Machine-learning estimates, not calculations

When cubic HoMg (110) grown on orthorhombic BaCO3 (101) is calculated with ML-r²SCAN+rVV10 (remark: this method failed a lab check: work of separation), the ideal work of separation (W_sep) is 1.13 J/m^2. We ran ML-r²SCAN+rVV10 on cubic Co (100) grown on cubic Ac (111) and found that its ideal work of separation (W_sep) is 2.92 J/m^2. When orthorhombic PtSi (011) grown on hexagonal Nb3S4 (11-20) is calculated with ML-r²SCAN+rVV10, the ideal work of separation (W_sep) is 1.19 J/m^2. We ran ML-r²SCAN+rVV10 on cubic SmRh (100) grown on rhombohedral KYS2 (0001) (remark: this method failed a lab check: work of separation) and found that its ideal work of separation (W_sep) is 0.78 J/m^2. We ran ML-r²SCAN+rVV10 on hexagonal Ti2AlN (0001) grown on hexagonal NaO (0001) (remark: this method failed a lab check: work of separation) and found that its ideal work of separation (W_sep) is 2.95 J/m^2. We ran ML-r²SCAN+rVV10 on P-6m2 MoC(10-10) on Pca21 PtGeSe(010) (remark: this method failed a lab check: work of separation) and found that its ideal work of separation (W_sep) is 1.38 J/m^2. We ran ML-r²SCAN+rVV10 on orthorhombic Ir2Si (100) grown on rhombohedral BaTiO3 (11-20) (remark: this method failed a lab check: work of separation) and found that its ideal work of separation (W_sep) is 1.37 J/m^2. When orthorhombic BaAg2 (011) grown on cubic ScPd3 (111) is calculated with ML-r²SCAN+rVV10, the ideal work of separation (W_sep) is 1.99 J/m^2. When Pm-3n Nb3Pt(100) on I4/mmm In(101) is calculated with ML-r²SCAN+rVV10, the ideal work of separation (W_sep) is 2.78 J/m^2. When P63/mmc Nb2AlC(10-10) on Fm-3m PbTe(100) is calculated with ML-r²SCAN+rVV10 (remark: this method failed a lab check: work of separation), the ideal work of separation (W_sep) is 1.31 J/m^2. When cubic TmMg (110) grown on cubic NiMnSb (111) is calculated with ML-r²SCAN+rVV10, the ideal work of separation (W_sep) is 2.59 J/m^2. When cubic Pd (100) grown on tetragonal IrO2 (101) is calculated with ML-r²SCAN+rVV10, the ideal work of separation (W_sep) is 2.56 J/m^2. We ran ML-r²SCAN+rVV10 on cubic MgAu (100) grown on rhombohedral RbLaO2 (10-14) (remark: this method failed a lab check: work of separation) and found that its ideal work of separation (W_sep) is 0.72 J/m^2. When rhombohedral Ni3C (10-14) grown on monoclinic Ga2Se3 (010) is calculated with ML-r²SCAN+rVV10 (remark: this method failed a lab check: work of separation), the ideal work of separation (W_sep) is 2.15 J/m^2. We ran ML-r²SCAN+rVV10 on 4H SiC(0001)B on R-3m NaRhO2(0001) and found that its ideal work of separation (W_sep) is 1.85 J/m^2. We ran ML-r²SCAN+rVV10 on cubic MgAg (111) grown on cubic Mo (111) and found that its ideal work of separation (W_sep) is 3.69 J/m^2. We ran ML-r²SCAN+rVV10 on tetragonal FePd (001) grown on hexagonal Si3N4 (10-10) (remark: this method failed a lab check: work of separation) and found that its ideal work of separation (W_sep) is 3.8 J/m^2. When tetragonal RuO2 (101) grown on cubic LiTl (100) is calculated with ML-r²SCAN+rVV10, the ideal work of separation (W_sep) is 2.56 J/m^2. We ran ML-r²SCAN+rVV10 on rhombohedral Sb (0001) grown on hexagonal NiSb (10-10) and found that its ideal work of separation (W_sep) is 0.51 J/m^2. We ran ML-r²SCAN+rVV10 on cubic PdGa (111) grown on tetragonal Ti2N (110) and found that its ideal work of separation (W_sep) is 4.23 J/m^2. We ran ML-r²SCAN+rVV10 on Cmcm CaAg(010) on P63/mmc Ti(0001) and found that its ideal work of separation (W_sep) is 2.01 J/m^2. We ran ML-r²SCAN+rVV10 on orthorhombic ZrTe5 (010) grown on trigonal Nd2O2Se (0001) (remark: this method failed a lab check: work of separation) and found that its ideal work of separation (W_sep) is 0.4 J/m^2. We ran ML-r²SCAN+rVV10 on trigonal Pd3P2S8 (0001) grown on rhombohedral KErS2 (0001) and found that its ideal work of separation (W_sep) is 0.32 J/m^2. We ran ML-r²SCAN+rVV10 on rhombohedral GaGeTe (0001) grown on tetragonal Pr2O2Te (101) and found that its ideal work of separation (W_sep) is 0.32 J/m^2.